Machine-learning estimates, not calculations

Im-3m V(110) on P6/mmm SrPd5(10-10) by ML-r2SCAN+rVV10 -> work of separation W_sep 4.7 J/m2
rhombohedral RbHoS2 (10-14) on a tetragonal InGaSb2 (100) [zincblende (110)] substrate by ML-r2SCAN+rVV10 -> work of separation W_sep 0.4 J/m2
cubic GaP (100) on an orthorhombic BiInO3 (100) substrate by ML-r2SCAN+rVV10 -> work of separation W_sep 1 J/m2
tetragonal Mo2N (101) on a tetragonal Ti4O5 (101) substrate by ML-r2SCAN+rVV10 -> work of separation W_sep 4.2 J/m2
hexagonal Cr2AlC (0001) on an InSe (0001) [P63/mmc] substrate by ML-r2SCAN+rVV10 (remark: this method failed a lab check: work of separation) -> work of separation W_sep 1.3 J/m2
Fd-3m Ge(110) on I4/m Ba2CaWO6(112) by ML-r2SCAN+rVV10 -> work of separation W_sep 1.2 J/m2
A15 Nb3Au (110) on a cubic K2Se (110) substrate by ML-r2SCAN+rVV10 (remark: this method failed a lab check: work of separation) -> work of separation W_sep 1.2 J/m2
TiSi2 (021) [Cmcm] on a marcasite-type NiSb2 (010) substrate by ML-r2SCAN+rVV10 -> work of separation W_sep 1.6 J/m2